Machine-learning estimates, not calculations

formula  functional  separation work [J m-2]
film of tungsten mononitride (10-12) on holmium monosulfide (100)  estimated r2SCAN+rVV10  2.6